According to ML-r2SCAN meta-GGA, La2AgCu [R-3m] has a hyperbolic window width of 0.000 eV.
According to ML-r2SCAN meta-GGA, WNiZn2 [Amm2] has a hyperbolic window width of 0.000 eV.
According to ML-r2SCAN meta-GGA, ScMn4Al2Cr [I4/mmm] has a hyperbolic window width of 0.000 eV.
At the ML-r2SCAN meta-GGA level, Ca4ZnNi3 [Pmmm] shows a hyperbolic window width of 0.000 eV.
According to ML-r2SCAN meta-GGA, Y14ScSn [P4/mmm] has a hyperbolic window width of 0.000 eV.
At the ML-r2SCAN meta-GGA level, Ca2Pd3Si2 [C2/m] shows a hyperbolic window width of 0.097 eV.
At the ML-r2SCAN meta-GGA level, La2Sc4ZnCo3Cu2Pd [R-3m] shows a hyperbolic window width of 0.000 eV.
According to ML-r²SCAN+rVV10, SrRhTe2 [P4/nmm] has a hyperbolic window width of 0.255 eV.
At the ML-r2SCAN meta-GGA level, BaMnCuAg2Sb3 [R3m] shows a hyperbolic window width of 0.000 eV.
According to ML-r2SCAN meta-GGA, Ga12Co3RuRh4 [P-62m] has a hyperbolic window width of 0.000 eV.
At the ML-r2SCAN meta-GGA level, Sc6NS5 [C2/m] shows a hyperbolic window width of 0.001 eV.
According to ML-r2SCAN meta-GGA, Ca8Al3In4Ga9Ir8 [P2/c] has a hyperbolic window width of 0.000 eV.
At the ML-r2SCAN meta-GGA level, Al2GaFe18Co15 [P6_3mc] shows a hyperbolic window width of 0.000 eV.
According to ML-r2SCAN meta-GGA, CaZrIr4Al3 [P4/mmm] has a hyperbolic window width of 0.000 eV.
According to ML-r2SCAN meta-GGA, Fe2MnCu [I4/mmm] has a hyperbolic window width of 0.000 eV.
According to ML-r2SCAN meta-GGA, Sc4Ni3Pd [P4/mmm] has a hyperbolic window width of 0.000 eV.